Surrogate-model predictions

formula & space group & system & method & remark & result \\
\hline
silicon & - & Ag_Si-Si_i complex & ML-estimated HSE06 & - & binding energy (positive if they attract) (Ag_Si(-1) + Si_i(0) → Ag_Si–Si_i(-1)) 2.84 eV \\
wurtzite GaN & - & substitutional phosphorus on the gallium sublattice paired with a gallium atom at an interstitial site & ML-predicted HSE06 & - & fixed-charge binding energy for P_Ga(+2) + Ga_i(+1) → P_Ga–Ga_i(+3) 0.25 eV \\
zinc-blende SiGe & - & empty Si lattice site and Sn on the Ge sublattice on neighbouring sites, an ordered alloy & ML-estimated HSE06 & - & stabilization energy of the pair in Sn_Ge(0) + v_Si(0) → Sn_Ge–v_Si(0) 0.78 eV \\
theta-Al2O3 & C2/m & one B atom in place of a host Al atom and Hf on the Al sublattice side by side & surrogate HSE06 & - & E_B (neutral) 0.47 eV \\
MgO & Fm-3m & extra Fe atom between lattice sites paired with F on the O sublattice at nearest-neighbour distance & ML-predicted HSE06 & - & binding energy (positive if they attract) (F_O(+1) + Fe_i(+3) → F_O–Fe_i(+4)) -1.4 eV \\
diamond & - & nearest-neighbor pair of an extra, interstitial H atom and Pt substituting for C & surrogate HSE06 & - & binding energy (positive if they attract) (Pt_C(-1) + H_i(-1) → Pt_C–H_i(-2)) 1.2 eV \\
4H-SiC & - & Ti_Si-Be_i pair & ML-predicted HSE06 & shallow levels aren't counted & ε(+2/+1) − E_V 1.86 eV \\
2H-WS2 & P63/mmc & 1NN complex of Sn occupying one W site with substitutional Mg on the W site & ML-HSE06 & - & binding energy (positive if they attract) (Mg_W(0) + Sn_W(0) → Mg_W–Sn_W(0)) 0.66 eV \\
molybdenite (MoS2) & P63/mmc & substitutional C on the S sublattice paired with a Li_i interstitial & surrogate HSE06 & shallow levels aren't counted & ε(+1/0) referenced to the valence band edge 0.17 eV \\
monoclinic ZrO2 & - & In_Zr-N_O pair & estimated HSE06 & - & charge-conserving binding energy for In_Zr(-1) + N_O(+2) → In_Zr–N_O(+1) 0.83 eV \\
w-AlN & - & single Nb atom replacing Al adjacent to Ti substituting for Al & ML-HSE06 & shallow levels aren't counted & transition level for +2/+1 relative to the VBM 2.79 eV \\
monoclinic HfO2 & P21/c & tellurium on the oxygen site beside indium substituting for hafnium & ML-estimated HSE06 & - & pair binding energy for a Fermi level at the host's own trapped hole's level 1.37 eV \\